Estimated by a model fitted to DFT

ferroelectric orthorhombic HfO₂, Sn_Hf-Ba_Hf complex
functional: ML-HSE06 hybrid DFT
remark: shallow levels aren't counted
trap level Et − Ev (+1/0): 0.73 eV